Estimates for ideal, clean interfaces

{"compound": "Mo₂C(111) (Pbcn) on Zn₃Mo₂O₉(101) (P2₁/m)", "method": "ML-predicted r²SCAN+rVV10", "remark": "this method failed a lab check: work of separation", "work of separation W_sep [J m⁻²]": 2}
{"compound": "SrZrO₃(100) (Pm3̄m) on Rh₂S₃(100) (Pbcn)", "method": "ML-predicted r²SCAN+rVV10", "work of separation W_sep [J m⁻²]": 1.64}
{"compound": "NiSi₂(111) (Fm3̄m) on BaZnF₄(010) (Cmc2₁)", "method": "ML-predicted r²SCAN+rVV10", "remark": "this method failed a lab check: work of separation", "work of separation W_sep [J m⁻²]": 0.42}
{"compound": "Pm-3m Ni3Ge(111) on I4/mcm Ta2Ni(110)", "method": "ML-predicted r²SCAN+rVV10", "work of separation W_sep [J m⁻²]": 5.3}
{"compound": "InNbO₄(010) (P2/c) on BaTe(100) (Fm3̄m)", "method": "ML-predicted r²SCAN+rVV10", "work of separation W_sep [J m⁻²]": 1.25}
{"compound": "SrCO₃(100) (Pnma) on MgTiO₃(0001) (R3̄)", "method": "ML-predicted r²SCAN+rVV10", "work of separation W_sep [J m⁻²]": 1.15}
{"compound": "P63/mmc Dy(0001) on P42/mnm RuO2(101)", "method": "ML-predicted r²SCAN+rVV10", "work of separation W_sep [J m⁻²]": 5.99}
{"compound": "HfMo₂(111) (Fd3̄m) on Hf(0001) (P6₃/mmc)", "method": "ML-predicted r²SCAN+rVV10", "work of separation W_sep [J m⁻²]": 5.8}
{"compound": "LaSn₃(110) (Pm3̄m) on PrPt₂(111) (Fd3̄m)", "method": "ML-predicted r²SCAN+rVV10", "work of separation W_sep [J m⁻²]": 2.67}
{"compound": "Ir₂Si(001) (Pnma) on TiGa₃(001) (I4/mmm)", "method": "ML-predicted r²SCAN+rVV10", "work of separation W_sep [J m⁻²]": 3.86}
{"compound": "Fm-3m ScSe(100) on P63/mmc Ti(0001)", "method": "ML-predicted r²SCAN+rVV10", "work of separation W_sep [J m⁻²]": 2.27}
{"compound": "Fm-3m YH2(111) on P6/mmm TaB2(10-11)", "method": "ML-predicted r²SCAN+rVV10", "work of separation W_sep [J m⁻²]": 2.03}
{"compound": "NbN(100) (Fm3̄m) on MgF₂(110) (P4₂/mnm)", "method": "ML-predicted r²SCAN+rVV10", "remark": "this method failed a lab check: work of separation", "work of separation W_sep [J m⁻²]": 0.9}
{"compound": "TiAl(110) (P4/mmm) on Ta₂B(001) (I4/mcm)", "method": "ML-predicted r²SCAN+rVV10", "work of separation W_sep [J m⁻²]": 4.52}
{"compound": "SrO(110) (rock salt structure)–Tl(0001) interface", "method": "ML-predicted r²SCAN+rVV10", "remark": "this method failed a lab check: a work of adhesion's change between two substrates", "work of separation W_sep [J m⁻²]": 0.87}
{"compound": "W₂C(101) (ζ-Fe2N structure)–Ni(111) interface", "method": "ML-predicted r²SCAN+rVV10", "remark": "this method has passed no lab check, and failed one on pairs that react", "work of separation W_sep [J m⁻²]": 4.28}